# Predictions of a model fitted to DFT for known or invented materials

La3Mg2Au3Pt (space group Amm2) by ML-r2SCAN -> average interband ε₂ between 800 and 2500 nm 37.9
Bi(IO3)3 (space group P63) by ML-r2SCAN shifted to the HSE06 gap -> long-wavelength birefringence 0.078
Mg₂O₇Rb₂Ti₂ (space group P-31m) by ML-r2SCAN -> Young modulus 145 GPa
Pd₄Rh₄W (space group P-1) by ML-r2SCAN (remark: probably metallic, and in good metals electrons carry most of the heat) -> minimum lattice thermal conductivity 1.02 W/m·K
LaCaPdCu (space group Amm2) by ML-r2SCAN -> CIELAB lightness L* 75.6
AlCaGa₂ (space group Fm-3m) by ML-r2SCAN -> DOS at the Fermi level 0.379 per eV per atom
CaSrCoWO6 (space group R3m) by ML-r2SCAN+U shifted to the HSE06 gap -> estimated absorption edge offset above Eg 0.279 eV
Ga(010)/SrMoO₃(110) by ML-r2SCAN+rVV10 (remark: this method failed a lab check) -> contact angle 84 deg
Bi₃CsRh₄Sr₂ (space group P-4m2) by ML-r2SCAN+rVV10 -> bulk resistivity times mean free path along the axis where the product is largest 63 ×10⁻¹⁶ Ω m²
YMgRu10 (space group P312) by ML-r2SCAN -> hyperbolic spectral bandwidth Δ(ħω) 0.000 eV
CuPd₈Si₂ (space group C2/m) by ML-r2SCAN -> N(EF) 0.379 per eV per atom
La3MnInS7 (space group P63) by ML-r2SCAN and HSE06 -> maximum d33 over all directions 41.0 pC/N
Ag₁₀C₄CuN₂O₁₀ (space group C2/c) by ML-r2SCAN -> r2SCAN gap without SOC 0.72 eV
F₃RbV (space group P6₃cm) by ML-r2SCAN+U shifted to the HSE06 gap -> RI at 589 nm 1.53
V₃B₄(001) (Immm) on an InSb(110) (F-43m) substrate by ML-r2SCAN+rVV10 -> interfacial dipole -0.13 eV
Sc₃Zn (space group Cmcm) by ML-r2SCAN -> volume-normalised absorption cross-section of a small spherical particle in water over 400–700 nm 20.7 μm²/μm³